{"compound": "tetragonal PtIrBa3O7", "space_group": "I4/mmm, tetragonal", "method": "ML-r2SCAN meta-GGA", "ΔEf [eV atom⁻¹]": -1.95}
{"compound": "rhombohedral La4Ca3Ge4Te5", "space_group": "R-3m, rhombohedral", "system": "(0001)-oriented surface", "method": "ML-r2SCAN meta-GGA", "γ_surf [J/m²]": 0.34}
{"compound": "triclinic Sc11C12", "space_group": "P-1, triclinic", "system": "(100)-oriented surface", "method": "an ML model of the study of adsorption in HSE06+D4 (starting from r2SCAN's structures)", "HSE06-D4 adsorption energy of OH [eV]": -2.70}
{"compound": "CaY2Te4", "space_group": "P2/m", "method": "ML-r2SCAN meta-GGA", "remark": "without LO-TO splitting", "highest-frequency Γ mode without LO–TO splitting [cm-1]": 201}
{"compound": "Si-Ca-O-N glass (cation ratio Si:Ca = 68:32, N/(N+O) = 0.75)", "method": "ML-r2SCAN meta-GGA", "remark": "a learned potential made the glass", "static dielectric constant": 10.7}
{"compound": "HfPd3/Si(111) interface", "method": "ML-r2SCAN with HSE06 band edges", "remark": "this method failed a lab check", "n-type Schottky barrier [eV]": 0.61}
{"compound": "monoclinic GaH3", "space_group": "C2/c, monoclinic", "method": "ML-r2SCAN meta-GGA", "electronic dielectric constant": 3.19}
{"compound": "orthorhombic LiSiMo4O10", "space_group": "Pmmm, orthorhombic", "method": "ML-r2SCAN+U", "electron band mass [m_e]": 3.2}
{"compound": "orthorhombic ZrYb2Te4S2O21", "space_group": "Cmcm, orthorhombic", "method": "ML-r2SCAN meta-GGA", "effective mass of a hole (m*h) [m_e]": 11.0}
{"compound": "triclinic Pt2CdTi6Ba8O25", "space_group": "P-1, triclinic", "method": "ML-r2SCAN meta-GGA", "modulus of elasticity in shear [GPa]": 65}
{"compound": "MnTi/a-Al2O3 interface", "method": "ML-r2SCAN meta-GGA", "remark": "a learned potential made the glass", "work of separation with slabs frozen at the interface geometry [J/m²]": 3.31}
{"compound": "CdTe/In0.5625Al0.4375As0.5625Sb0.4375 heterojunction, coherently strained to (110)-oriented AlSb", "method": "ML-HSE06 with spin–orbit coupling", "remark": "this method failed a lab check", "valence-band edge of the first layer above that of the second layer [eV]": -0.07}
{"compound": "CoCuMo2O6", "space_group": "Fm-3m", "system": "(110) surface", "method": "ML-r2SCAN meta-GGA", "work function φ [eV]": 4.87}
{"compound": "Zn(0001) coating on BaWO4(001) (scheelite type)", "method": "ML-r2SCAN+rVV10 with HSE06 band edges", "n-type Schottky barrier [eV]": 2.00}
{"compound": "rhombohedral PtSb2S5", "space_group": "R-3m, rhombohedral", "method": "ML-HSEsol", "ΔEf [eV atom⁻¹]": -0.22}
{"compound": "ScZn/InGaP2(110) interface", "method": "ML-r2SCAN meta-GGA", "γ_int [J/m²]": -1.02}
{"compound": "tetragonal AuCo7FeAl", "space_group": "I-42m, tetragonal", "method": "ML-PBEsol with spin–orbit coupling", "room-temperature resistivity [μΩ·cm]": 10.9}
{"compound": "tetragonal BiOF(001)/antiperovskite K3AuO(100) heterojunction", "method": "ML-r2SCAN+rVV10 with HSE06 band edges", "valence-band edge of the film above that of the substrate [eV]": -3.22}
{"compound": "monolayer MoSi2N4 on Cu(100)", "method": "ML-r2SCAN+rVV10", "unrelaxed interfacial cleavage energy [J/m²]": 0.50}
{"compound": "orthorhombic La3Ge2Si", "space_group": "Cmcm, orthorhombic", "method": "ML-r2SCAN meta-GGA", "B0 [GPa]": 65}
{"compound": "tetragonal Al3Hf2", "space_group": "P4/m, tetragonal", "system": "(121)-oriented surface", "method": "ML-r2SCAN+rVV10", "γ_surf [J/m²]": 2.01}
{"compound": "Rh(001) coating on YAlO3(001) (orthorhombic perovskite type)", "method": "ML-r2SCAN+rVV10 with HSE06 band edges", "n-type Schottky barrier [eV]": 3.89}
{"compound": "BaW2O7", "space_group": "C2/c", "method": "ML-r2SCAN meta-GGA", "effective mass of a hole (m*h) [m_e]": 3.9}
{"compound": "ScPd3Ga", "space_group": "Cmcm", "method": "ML-r2SCAN meta-GGA", "Drude plasma energy ħΩ_p [eV]": 4.59}
{"compound": "rhombohedral GdCsTe2", "space_group": "R-3m, rhombohedral", "system": "K_Cs defect", "method": "ML-r2SCAN+rVV10 with HSE06 band edges", "remark": "further charges may be stable", "(-/0) level relative to the valence band maximum [eV]": 2.01}
{"compound": "rhombohedral AgPt3", "space_group": "R-3m, rhombohedral", "method": "ML-r2SCAN meta-GGA", "orientation-averaged linear expansion coefficient α(300 K) [ppm/K]": 10.8}
{"compound": "Nb solute in Pt at 500 K", "method": "ML-r2SCAN meta-GGA", "grain boundary segregation free energy [eV]": -0.08}
{"compound": "monoclinic AlGaPt4Ge2", "space_group": "Pm, monoclinic", "method": "ML-r2SCAN meta-GGA", "room-temperature resistivity [μΩ·cm]": 17.3}
{"compound": "orthorhombic Ta2ON2", "space_group": "Ibca, orthorhombic", "method": "ML-r2SCAN meta-GGA", "estimated bandgap energy [eV]": 0.00}
{"compound": "MnDyCu2O5", "space_group": "Pmma", "method": "ML-HSE06 hybrid DFT", "electronic dielectric constant": 5.19}
{"compound": "amorphous Al33Nb24Co23Sr20 oxide", "method": "ML-r2SCAN meta-GGA", "remark": "a learned potential made the glass", "static dielectric constant": 13.0}
{"compound": "amorphous Te73Mg14Ti13 oxynitride with 30% N", "method": "ML-r2SCAN meta-GGA", "remark": "a learned potential made the glass", "estimated Eg including tail states [eV]": 1.83}